Machine-learning estimates for possibly hypothetical materials:

According to ML-r2SCAN+rVV10, amorphous Si50H29Zr16O5 at 1.870 g/cm³ (remark: a learned potential made the glass) has a per-atom formation energy of -0.3 eV/atom. At the ML-r2SCAN+rVV10 level, glassy Ag0.16Te0.84 (remark: a learned potential made the glass) shows a per-atom formation energy of 0.1 eV/atom. According to ML-DFT (r2SCAN), non-crystalline Zr0.72Cu0.11Ti0.1Ag0.07 (remark: a learned potential made the glass) has a per-atom formation energy of 0.1 eV/atom. According to ML-r2SCAN+rVV10, glassy Ge0.29As0.19S0.52 (remark: a learned potential made the glass) has a per-atom formation energy of -0.2 eV/atom. According to ML-r2SCAN+rVV10, amorphous Hf52Nb29Mg13Al6 oxide (remark: a learned potential made the glass) has a per-atom formation energy of -3.3 eV/atom. At the ML-r2SCAN+rVV10 level, glassy Hf0.76Ba0.15Al0.09O1.8 (remark: a learned potential made the glass) shows a per-atom formation energy of -3.7 eV/atom. According to ML-r2SCAN+rVV10, amorphous Mg59Se41 oxide (remark: a learned potential made the glass) has a per-atom formation energy of -2.1 eV/atom. At the ML-r2SCAN+rVV10 level, amorphous Ge71Nb19Hf10 oxide (remark: a learned potential made the glass) shows a per-atom formation energy of -2.1 eV/atom. According to ML-DFT (r2SCAN), non-crystalline Fe0.8La0.17B0.03 (remark: a learned potential made the glass) has a per-atom formation energy of 0.1 eV/atom. According to ML-r2SCAN+rVV10, amorphous Si37Al34Na29 oxide (remark: a learned potential made the glass) has a per-atom formation energy of -2.9 eV/atom. According to ML-r2SCAN+rVV10, glassy Ge0.73W0.13Ti0.08Zr0.06O2.13 (remark: a learned potential made the glass) has a per-atom formation energy of -2.0 eV/atom. According to ML-r2SCAN+rVV10, glassy Al0.4Ta0.38Y0.17Ba0.05O1.855 (remark: a learned potential made the glass) has a per-atom formation energy of -3.3 eV/atom. According to ML-r2SCAN+rVV10, glassy Si–B (89 at.% Si and 11 at.% B, density 2.456 g/cm³) (remark: a learned potential made the glass) has a per-atom formation energy of 0.3 eV/atom. According to ML-r2SCAN+rVV10, glassy Zr0.3Ag0.19Sb0.05Te0.46 (remark: a learned potential made the glass) has a per-atom formation energy of -0.4 eV/atom. At the ML-r2SCAN+rVV10 level, glassy Mg0.09C0.42O0.23H0.26 (density 2.711 g/cm³) (remark: a learned potential made the glass) shows a per-atom formation energy of -0.6 eV/atom. At the ML-DFT (r2SCAN) level, non-crystalline Y0.62Co0.19Hf0.19 (remark: a learned potential made the glass) shows a per-atom formation energy of 0.1 eV/atom. According to ML-r2SCAN+rVV10, amorphous Hf47N29Y24 oxide (remark: a learned potential made the glass) has a per-atom formation energy of -3.3 eV/atom. According to ML-DFT (r2SCAN), amorphous Fe51P11Zr21Co17 (remark: a learned potential made the glass) has a per-atom formation energy of -0.2 eV/atom. At the ML-r2SCAN+rVV10 level, glassy Nb0.72Ta0.17La0.11O2.39 (remark: a learned potential made the glass) shows a per-atom formation energy of -3.0 eV/atom. According to ML-r2SCAN+rVV10, glassy Ta0.75Nb0.25O2.5 (remark: a learned potential made the glass) has a per-atom formation energy of -3.0 eV/atom. At the ML-r2SCAN+rVV10 level, glassy Zn0.57In0.43O1.21 (remark: a learned potential made the glass) shows a per-atom formation energy of -1.6 eV/atom. At the ML-r2SCAN+rVV10 level, glassy Ti0.84Sc0.16O1.92 (remark: a learned potential made the glass) shows a per-atom formation energy of -3.4 eV/atom. According to ML-r2SCAN+rVV10, glassy Ge0.27Te0.35Se0.38 (remark: a learned potential made the glass) has a per-atom formation energy of -0.1 eV/atom. At the ML-r2SCAN+rVV10 level, amorphous Co76Ti24 oxide (remark: a learned potential made the glass) shows a per-atom formation energy of -2.1 eV/atom.